* SrScSi4N7 [P63mc], Ho on Sc's site: ML-r²SCAN with HSE06 band edges (remark: further charges may be stable; 4f levels left out) (0/−) charge transition level above the VBM 4.47 eV